* MgMnPtO6 (space group P-31c): ML-HSE06 estimated energy band gap 0.00 eV
* tetragonal Sr3MnO5 (space group No. 139): ML-HSE06 estimated energy band gap 2.23 eV
* tetragonal CuGa2AsTe2 (space group No. 119): ML-HSE06 estimated energy band gap 0.93 eV
* tetragonal GaPdAuBr8 (space group No. 86): ML-HSE06 estimated energy band gap 1.86 eV
* orthorhombic titanium(IV) telluride (space group No. 65): ML-HSE06 estimated energy band gap 0.00 eV
* trigonal K2MgPd3S2 (space group No. 164): ML-HSE06 estimated energy band gap 0.00 eV
* CsCr2AgGe3Si (space group Pmn21): ML-HSE06 estimated energy band gap 0.00 eV
* CrRh5Zn4 (space group P4/mmm): ML-HSE06 estimated energy band gap 0.00 eV
* HfNbInW (space group P-3m1): ML-HSE06 estimated energy band gap 0.00 eV
* rhombohedral Zn3Ga3N5 (space group No. 160): ML-HSE06 estimated energy band gap 1.12 eV
* Cu12Hg2Pd3Se26 (space group I4mm): ML-HSE06 estimated energy band gap 0.00 eV
* YScSiO5 (space group P-1): ML-HSE06 estimated energy band gap 6.45 eV
* monoclinic Y4Al6O15 (space group No. 15): ML-evGW0 estimated energy band gap 7.47 eV
* orthorhombic InV6Ga6 (space group No. 44): ML-HSE06 estimated energy band gap 0.00 eV
* tetragonal Be4Cu2Se5S (space group No. 115): ML-HSE06 estimated energy band gap 0.06 eV
* cubic Sr4Tl16Se3S9 (space group No. 216): ML-HSE06 with spin-orbit coupling estimated energy band gap 1.01 eV